Crystal & Symmetry & Case & Method & Result \\
\hline
NiRh₆Zn intermetallic & C2/m, No. 12 & (2 0 1) face & ML-r2SCAN & work function φ 4.79 eV \\
ZnCr₂O₄(100) on top of ScNiSb(110) & - & - & ML-r²SCAN+rVV10 with HSE06 band edges & valence-band edge of ZnCr₂O₄ above that of ScNiSb -2.27 eV \\